Machine-learning estimates, not calculations

4H-SiC (P63mc), Mg on the Si sublattice in the first coordination shell of the Ga_C substitutional defect
functional: ML-estimated HSE06
association energy for Ga_C(0) + Mg_Si(0) → Ga_C–Mg_Si(0): 2.14 eV